# Estimates from a network trained on simulations for known or invented materials (not first-principles results)

Calculations on a neutral yttrium vacancy (VY) in Ru3Hf2Y in P4/mmm (Y-rich) with ML-r2SCAN meta-GGA yield a defect formation enthalpy ΔHf of 4.04 eV.